Estimated by a model fitted to DFT

compound	functional	remark	W_sep [J/m2]
TiSi2(010) [Fddd] grown on FeSe2(001)	ML-estimated r2SCAN+rVV10	this method failed a lab check: work of separation	2.36
K2Se3(100) grown on TiPtSn(110)	ML-estimated r2SCAN+rVV10	-	1.83
Ni3C(10-14) grown on MoB2(10-11)	ML-estimated r2SCAN+rVV10	-	4.77
Nb(110) grown on TaBO4(100)	ML-estimated r2SCAN+rVV10	this method failed a lab check: work of separation	2.26
Al(111) grown on NbSi2(0001)	ML-estimated r2SCAN+rVV10	-	3.01
Cu3TaSe4(110) grown on ilmenite-type CaSnO3(10-14)	ML-estimated r2SCAN+rVV10	-	0.99
BaAg2(011) grown on NaBr(100)	ML-estimated r2SCAN+rVV10	this method failed a lab check: work of separation	0.4
Ta2Ni(110) grown on Ni3Si(100)	ML-estimated r2SCAN+rVV10	-	5.66
SmRh(100) grown on NbAs(101)	ML-estimated r2SCAN+rVV10	-	3.65
Cmc21 Ag2GeS3(100) on P42/nmc ZrO2(101)	ML-estimated r2SCAN+rVV10	-	0.4
R-3m Sb(0001) on P63/mmc SrCuAs(0001)	ML-estimated r2SCAN+rVV10	this method failed a lab check: work of separation	0.78
SrF2(110) grown on Sr2TiO4(110)	ML-estimated r2SCAN+rVV10	-	0.75
V3Ge(100) grown on Ca2Ge(100)	ML-estimated r2SCAN+rVV10	this method failed a lab check: work of separation	1.82
PtGe(001) grown on BaSiO3(001)	ML-estimated r2SCAN+rVV10	this method failed a lab check: work of separation	0.98
LaGa2(0001) grown on Rb2PbCl6(111)	ML-estimated r2SCAN+rVV10	this method failed a lab check: work of separation	3.57
BeS(111)A grown on cubic C(111)	ML-estimated r2SCAN+rVV10	-	3.29
CoPt(101) grown on TiC(100)	ML-estimated r2SCAN+rVV10	-	2.68
Fm-3m Ir(110) on F-43m AlP(110)	ML-estimated r2SCAN+rVV10	this method failed a lab check: work of separation	3.96
Cr(110) grown on K(110)	ML-estimated r2SCAN+rVV10	-	0.95
KBr(100) grown on CrN(100)	ML-estimated r2SCAN+rVV10	-	0.45
Cr2AlC(0001) grown on Si(111)	ML-estimated r2SCAN+rVV10	this method failed a lab check: work of separation	3.88
V3Si(110) grown on BAs(110)	ML-estimated r2SCAN+rVV10	this method failed a lab check: work of separation	4.25
Ca2ZnN2(110) grown on YOF(0001)	ML-estimated r2SCAN+rVV10	-	0.56
Pm-3m SrMg(111) on Fm-3m Pt(100)	ML-estimated r2SCAN+rVV10	-	4.14
TmTl(100) grown on Pd3S(001)	ML-estimated r2SCAN+rVV10	-	4.08
Fe(110) grown on NbRh3(100)	ML-estimated r2SCAN+rVV10	-	5.13
ScB2(11-20) grown on ZnGeN2(010)	ML-estimated r2SCAN+rVV10	this method failed a lab check: work of separation	3.21
In(101) grown on InGaAs2(112) [zincblende (110)]	ML-estimated r2SCAN+rVV10	this method failed a lab check: work of separation	0.76
NbPd3(101) grown on IrO2(101)	ML-estimated r2SCAN+rVV10	-	5.43
Ima2 Ca2Al2O5(010) on R-3c PrAlO3(10-14)	ML-estimated r2SCAN+rVV10	-	2.69
Sn(100) grown on Ag(110)	ML-estimated r2SCAN+rVV10	-	1.6
LaCu2(0001) grown on TiAl(101)	ML-estimated r2SCAN+rVV10	-	3.07